According to ML-r²SCAN, ZnSnMo₂O₈(301̄) surface in P2 has a ΔE_N* (r2SCAN) of 1.37 eV. At the ML-r2SCAN+rVV10 level, the OsB₂ (110)/Ru (0001) interface (remark: this method failed a lab check) shows an ideal work of separation (W_sep) of 4.77 J m-2. At the ML-r2SCAN+rVV10 level, bilayer VTe2 (remark: this method failed a lab check) shows an interfacial work of separation of 0.361 J m-2. At the ML-DD-RSH-CAM level, As on Te's site in CdAl4As4Te in R3m (remark: further charges may be stable) shows a transition level ε(0/-) measured from the VBM of 0.53 eV. According to ML-HSE, CaSc₃Ni₄Hg₁₂Rh₄ in P4̄3m has an estimated energy band gap of 0.00 eV. According to ML-r2SCAN+rVV10 with HSE06 band edges, the LaScO₃ (100)/TiN (001) interface has a Schottky barrier to the conduction band of 1.63 eV. At the ML-r²SCAN level, Sc₂HfMoRu₄(011̄2) surface in R3̄m shows a surface energy σ of 2.53 J m-2. At the ML-HSE level, Ba₃Ge₂O₇ in I4/mmm shows a formation energy per atom of -2.28 eV per atom. According to ML-r2SCAN+rVV10, non-crystalline Zr₂₅.₈Hf₁₁.₆O₃₈.₂N₂₄.₄ (remark: a learned potential made the glass) has a gravimetric density of 6.96 g/cc. According to ML-r2SCAN+rVV10, AgIn₃N₂Se₂ in P4̄m2 has a hole effective mass of 0.88 mₑ. According to ML-r2SCAN+rVV10, Ru(0001) on SrVO3(110) (cubic perovskite structure) (remark: this method failed a lab check) has an ideal work of separation (W_sep) of 1.66 J m-2. At the ML-r2SCAN+U level, NiNb₂O₆(001) surface in C2/c (from the bulk band edges) shows an E_vac − E_VBM of 7.61 eV. At the ML-r²SCAN level, Tl in Ag at 600 K shows a free energy of grain boundary segregation of -0.24 eV. At the ML-r2SCAN+rVV10 with HSE06 band edges level, I4/mmm Bi2O2Se(101) on Pnma GdScO3(001), fit 2 (remark: 4f levels left out) shows a valence band offset Ev(film) − Ev(substrate) of 1.31 eV. At the ML-r2SCAN+rVV10 with HSE06 band edges level, Pm-3m Ca3BiN(100) on P4/mmm Ca3BN3(110) shows a valence band offset Ev(film) − Ev(substrate) of 1.07 eV. At the ML-r2SCAN+rVV10 level, La2AgGaTe5 in Cmc21 shows a bulk elastic modulus of 47.6 GPa. At the ML-r²SCAN level, a-SiO₂/(Ba,Pb)Ox/a-HfO₂ (Ba:Pb = 50:50 in the interlayer) (remark: a learned potential made the glass; this method failed a lab check; the HfO2 is largely crystalline) shows a Vt shift of -1.225 V. According to ML-HSE, an Al substitutional on Hf (Al_Hf) in Hf₃GeO₈ in I4̄2m (remark: further charges may be stable) has a transition level ε(0/-) measured from the VBM of 0.74 eV. According to ML-r²SCAN, TiFe₂Ge₂ in I4/mmm has a direction-averaged coefficient of linear thermal expansion (CLTE) at 300 K of 11.8 10⁻⁶/K. According to ML-r²SCAN, CsBa₂US₅(103) surface in Immm has an E_vac − E_VBM of 4.20 eV. At the ML-r²SCAN level, Na₂Y₂Mg₃Sc₁₈Zn₃(101̄2) surface in P3̄m1 shows a workfunction of 3.23 eV. At the ML-r²SCAN level, AcTi₁₅AsO₁₀ in Cc shows a formation energy per atom of -2.23 eV per atom. At the ML-r2SCAN+rVV10 level, the (100) surface of Zn8Au7Rh3 in Cmmm shows a surface energy σ of 1.40 J m-2. At the ML-r²SCAN level, SrMgGa3 in Cmcm shows an estimated energy band gap of 0.00 eV.